# Surrogate-model predictions (not first-principles results)

With ML-r2SCAN+rVV10 with HSE06 band edges, we obtain for a K (110)/Sr-terminated orthorhombic perovskite-structured SrHfO3 (101) stack an electron barrier of 1.82 eV.

Calculations on a Co (0001)/zircon-structured YVO4 (110) stack with ML-r2SCAN+rVV10 with HSE06 band edges yield an electron barrier of 0.43 eV.

Calculations on a RuAl (110)/lithium niobate-structured LiTaO3 (11−20) stack with ML-r2SCAN+rVV10 with HSE06 band edges yield an electron barrier of 1.49 eV.

Calculations on a Bi (0001)/rock salt-structured CaO (001) stack with ML-r2SCAN+rVV10 with HSE06 band edges yield an electron barrier of 3.65 eV.